ML-r2SCAN+rVV10 predicts that monolayer SnSe2 on ZrSiSe has an energy per unit area to separate the interface into unrelaxed slabs of 0.25 J/m2.